Rough figures, taken from calculations and perturbed at random

| compound | system | theory | migration energy (E_m) parallel to [1 2 -1] [eV] |
|---|---|---|---|
| rhombohedral LaAlO3 | vanadium hopping between interstitial positions, q = +2, unpaired electrons: 3 | approximate HSE06 | 0.99 |